A fitted model's guesses (not simulated directly)

When Li7VCrIn2Cl14 (P-3m1, no. 164) is calculated with ML-HSE06 hybrid DFT, the estimated E_g is 1.92 eV. We ran ML-r2SCAN meta-GGA on La4Pd12Ag (Im-3m, no. 229) and found that its estimated E_g is 0.00 eV. We ran ML-r²SCAN+rVV10 with HSE06 band edges on Y(0001) on LaOBr(001) (matlockite structure) and found that its n-type Schottky barrier is 0.71 eV. We ran an ML model of the study of a defect (r²SCAN+rVV10, against HSE06's band edges) on the H_i defect in indium arsenide (P63mc, no. 186) (remark: further charges may be stable) and found that its defect formation energy at mid-gap under the most favorable growth conditions is 1.57 eV. When Pd3SnSe6 (P21/m) is calculated with ML-r²SCAN+rVV10, the plasma energy is 2.09 eV. We ran ML-r2SCAN meta-GGA on LiHf8Br2O2 (Fmm2) and found that its plasma energy is 2.34 eV. When LaScSe2 (R3m, no. 160) is calculated with ML-r2SCAN meta-GGA, the estimated E_g is 0.00 eV. We ran ML-r²SCAN with hybrid band edges on a-Y0.7Hf0.3O1.41N0.16/4H-SiC (remark: a learned potential made the glass; this method failed a lab check) and found that its conduction band offset (Y0.7Hf0.3O1.41N0.16 minus 4H-SiC) is 0.18 eV. When NaMn3(PO4)3 (C2/c) is calculated with ML-HSE06 hybrid DFT, the estimated E_g is 1.00 eV. We ran ML-r²SCAN+rVV10 with HSE06 band edges on GeS (100) with a Ca2GeO4 (101) overlayer and found that its valence band lineup (Ca2GeO4 measured from GeS) is -2.65 eV. When a-TaMgBOxNy (Ta:Mg:B = 60:24:16, O:N = 57:43) is calculated with ML-r²SCAN+rVV10 (remark: a learned potential made the glass), the formation energy per atom (E_form) is -2.17 eV atom⁻¹. When the LiMgCo4 (210) surface (F-43m, no. 216) is calculated with ML-RPBE, the RPBE adsorption energy of S is -2.31 eV.